# Surrogate-model predictions for known or invented materials

Task: estimate the ML-r2SCAN+rVV10 with HSE06 band edges result for monolayer ZrSe2 on Bi(01-12) (remark: this method failed a lab check).
Answer: electron barrier 0.24 eV

Task: estimate the ML-r²SCAN result for Cr4Ga (I4/m).
Answer: shear modulus 108 GPa

Task: estimate the ML-HSE06 result for Th3Sc2O9 (I-4m2).
Answer: predicted band gap 4.92 eV

Q: What does ML-r2SCAN+rVV10 give for the Sr2Nb5O9(001)/SrWO4(001) interface (remark: this method failed a lab check)?
A: The work of separation is 1.10 J/m².

Task: estimate the ML-r²SCAN result for Hf(SO3)2 (P-3).
Answer: electronic permittivity 3.11

Task: estimate the ML model of a learned potential result for (Al2O3)0.464(Sc2O3)0.355(GeO2)0.182 glass.
Answer: density 3.41 g/cm³

Q: What does ML-r²SCAN give for Ti8SrS16 (P-3m1)?
A: The bulk modulus is 37.9 GPa.

Task: estimate the ML-r2SCAN and r2SCAN+rVV10 result for Ca2SrMgTe4 (P2/m).
Answer: static dielectric constant 14.0